Machine-learning estimates, not calculations

Q: What does ML-r2SCAN+rVV10 give for a cubic TiC(100)/hcp Lu(0001) junction?
A: The work of separation is 3.16 J/m².

Q: What does ML-r2SCAN+rVV10 give for an orthorhombic PdSi(111)/cubic ThN(111) junction?
A: The work of separation is 3.33 J/m².

Q: What does ML-r2SCAN+rVV10 give for a hexagonal Re(0001)/cubic Nb3Ge(100) junction?
A: The work of separation is 4.47 J/m².

Task: estimate the ML-r2SCAN+rVV10 result for a tetragonal MoO2(001)/cubic CsAu(110) junction (remark: this method failed a lab check: work of separation).
Answer: work of separation 0.9 J/m²

Task: estimate the ML-r2SCAN+rVV10 result for an orthorhombic Nb2C(011)/cubic MgAu(111) junction.
Answer: work of separation 2.4 J/m²

Q: What does ML-r2SCAN+rVV10 give for a hexagonal TaB2(0001)/B2 YAg(100) junction?
A: The work of separation is 4.3 J/m².

Q: What does ML-r2SCAN+rVV10 give for a hexagonal Be(0001)/tetragonal NbAs(101) junction?
A: The work of separation is 2.71 J/m².

Q: What does ML-r2SCAN+rVV10 give for a hexagonal ScB2(0001)/cubic Ar(111) junction (remark: this method failed a lab check: work of separation)?
A: The work of separation is 0.26 J/m².

Q: What does ML-r2SCAN+rVV10 give for an orthorhombic Cu3Ge(001)/Ruddlesden-Popper Ba2ZrS4(001) junction (remark: this method failed a lab check: work of separation)?
A: The work of separation is 0.99 J/m².

Q: What does ML-r2SCAN+rVV10 give for a L12 HfIr3(111)/cubic ZnAl2O4(111) junction (remark: this method failed a lab check: work of separation)?
A: The work of separation is 3.48 J/m².

Task: estimate the ML-r2SCAN+rVV10 result for the Sr-ended SrMoO3(001)–Sc(0001) interface (remark: this method has passed no lab check, and failed one on pairs that react).
Answer: work of separation 1.86 J/m²

Q: What does ML-r2SCAN+rVV10 give for a tetragonal Hf3Ge2(110)/orthorhombic HfSi(001) junction?
A: The work of separation is 3.2 J/m².

Q: What does ML-r2SCAN+rVV10 give for a ferroelectric orthorhombic HfO2(210)/rhombohedral LiCoO2(0001) junction?
A: The work of separation is 2 J/m².

Q: What does ML-r2SCAN+rVV10 give for Fm-3m ZrB12(110) on Pnma YAlO3(001) (remark: this method failed a lab check: work of separation)?
A: The work of separation is 2.54 J/m².

Q: What does ML-r2SCAN+rVV10 give for a cubic V3Si(100)/hexagonal Zr(10-10) junction?
A: The work of separation is 4.09 J/m².

Task: estimate the ML-r2SCAN+rVV10 result for an orthorhombic Ag3PSe4(110)/wurtz-stannite AgCd2GaS4(110) junction.
Answer: work of separation 0.58 J/m²

Q: What does ML-r2SCAN+rVV10 give for a tetragonal MoSi2(001)/hexagonal AuSn(0001) junction?
A: The work of separation is 2.45 J/m².

Q: What does ML-r2SCAN+rVV10 give for a tetragonal TiH2(101)/rock-salt KF(100) junction (remark: this method failed a lab check: work of separation)?
A: The work of separation is 0.29 J/m².

Task: estimate the ML-r2SCAN+rVV10 result for a tetragonal Mn2Au(103)/cubic CrN(100) junction (remark: this method failed a lab check: work of separation).
Answer: work of separation 1.96 J/m²

Q: What does ML-r2SCAN+rVV10 give for I4/mmm VNi3(001) on P21/m TaSe3(001)?
A: The work of separation is 2.17 J/m².

Task: estimate the ML-r2SCAN+rVV10 result for Fm-3m MgS(100) on I-42m Cu2HgGeS4(110).
Answer: work of separation 0.37 J/m²

Task: estimate the ML-r2SCAN+rVV10 result for a cubic FeSi(100)/cubic MgRh2O4(100) junction.
Answer: work of separation 3.44 J/m²

Q: What does ML-r2SCAN+rVV10 give for a X1-La2SiO5(010)/trigonal Li2ZrF6(10-11) junction?
A: The work of separation is 0.9 J/m².

Task: estimate the ML-r2SCAN+rVV10 result for a cubic FeCo(110)/orthorhombic ZrTe5(010) junction.
Answer: work of separation 1.28 J/m²

Q: What does ML-r2SCAN+rVV10 give for a tetragonal Nb3B2(100)/wurtz-stannite Cu2HgSiS4(110) junction (remark: this method failed a lab check: work of separation)?
A: The work of separation is 2.37 J/m².

Q: What does ML-r2SCAN+rVV10 give for the CaWO4(001)–Ag(001) interface (remark: this method failed a lab check: a work of adhesion's change between two substrates)?
A: The work of separation is 0.5 J/m².

Q: What does ML-r2SCAN+rVV10 give for the β-gallia-type Ga2O3(100)–La(001) interface (remark: this method failed a lab check: a work of adhesion's change between two substrates)?
A: The work of separation is 1.61 J/m².

Task: estimate the ML-r2SCAN+rVV10 result for a bcc Na(100)/cubic Li3Sb(100) junction (remark: this method failed a lab check: work of separation).
Answer: work of separation 0.59 J/m²

Task: estimate the ML-r2SCAN+rVV10 result for I4/mmm TiH2(101) on I4/mcm Fe2B(101).
Answer: work of separation 3.39 J/m²

Task: estimate the ML-r2SCAN+rVV10 result for the Nb2C(01−11)–Al(111) interface (remark: this method has passed no lab check, and failed one on pairs that react).
Answer: work of separation 3.07 J/m²

Q: What does ML-r2SCAN+rVV10 give for a tetragonal Nb5Te4(110)/tetragonal BiOF(001) junction (remark: this method failed a lab check: work of separation)?
A: The work of separation is 0.62 J/m².

Task: estimate the ML-r2SCAN+rVV10 result for a hcp Er(0001)/rhombohedral RbLuS2(0001) junction (remark: this method failed a lab check: work of separation).
Answer: work of separation 0.27 J/m²